According to ML-r²SCAN, monoclinic Gd2MoO6 has an average linear thermal expansion coefficient at 300 K of 10 ×10⁻⁶ K⁻¹.

According to ML-r2SCAN+U, C3H14N2O11S2U (space group P-1) has an estimated VBM–CBM gap of 2.9 eV.

According to an ML model of a learned potential, melt-quenched amorphous Si21Sb43Se36 has a mass density ρm of 4.5 g/cm³.

At the ML-r2SCAN with HSE06 band edges level, a Ge vacancy in Ca4SrGe2N6 (space group Fddd) (remark: further charges may be stable) shows an acceptor level (0/-1) above Ev of 2.1 eV.